Estimates from a network trained on simulations for known or invented materials (not calculations)

Formula  Method  Remark  n-type Schottky barrier [eV]
film of tetragonal Mn$_2$Au(001) on monoclinic BiSe$_2$(10-1)  ML-r²SCAN+rVV10 with HSE06 band edges  this method failed a lab check  0.5
film of tetragonal TiAl$_3$(001) on orthorhombic Mg$_2$PN$_3$(100)  ML-r²SCAN+rVV10 with HSE06 band edges  this method failed a lab check  2.4
film of tetragonal TaAs(103) on tetragonal AlGaAs$_2$(112) [zincblende (110)]  ML-r²SCAN+rVV10 with HSE06 band edges  this method failed a lab check  0.9
P-6m2 WC(10-10) on Cmcm SnSe(111)  ML-r²SCAN+rVV10 with HSE06 band edges  this method failed a lab check  0.3
film of monoclinic MoO$_2$(010) on cubic InAs(100)  ML-r²SCAN+rVV10 with HSE06 band edges  this method failed a lab check  0.0
Im-3m Mo(110) on P3121 GaAsO4(0001)  ML-r²SCAN+rVV10 with HSE06 band edges  this method failed a lab check  0.5
film of cubic VIr$_3$(100) on monoclinic Bi$_2$Ti$_4$O$_{11}$(201)  ML-r²SCAN+rVV10 with HSE06 band edges  this method failed a lab check  0.7
film of hexagonal NiAs(10-10) on orthorhombic GeSe(100)  ML-r²SCAN+rVV10 with HSE06 band edges  this method failed a lab check  1.0
film of hexagonal PtSb(10-10) on tetragonal ZnF$_2$(100)  ML-r²SCAN+rVV10 with HSE06 band edges  this method failed a lab check  1.3
film of cubic YMg(100) on tetragonal AlGaAs$_2$(100) [zincblende (110)]  ML-r²SCAN+rVV10 with HSE06 band edges  this method failed a lab check  0.9
film of orthorhombic Nb$_5$B$_6$(010) on cubic KF(100), lattice match 2  ML-r²SCAN+rVV10 with HSE06 band edges  this method failed a lab check  0.8
film of cubic FeRh(110) on hexagonal AlN(10-10)  ML-r²SCAN+rVV10 with HSE06 band edges  this method failed a lab check  3.1
film of rhombohedral Sb(0001) on tetragonal NdOBr(001)  ML-r²SCAN+rVV10 with HSE06 band edges  this method failed a lab check; 4f levels left out  1.9
film of hexagonal LaGa$_2$(0001) on cubic BaO(100)  ML-r²SCAN+rVV10 with HSE06 band edges  this method failed a lab check  0.3
film of hexagonal Ru(10-10) on tetragonal CaMoO$_4$(001)  ML-r²SCAN+rVV10 with HSE06 band edges  this method failed a lab check  0.7
film of hexagonal ZrNi$_3$(10-11) on tetragonal AlInAs$_2$(100) [zincblende (110)]  ML-r²SCAN+rVV10 with HSE06 band edges  this method failed a lab check  0.5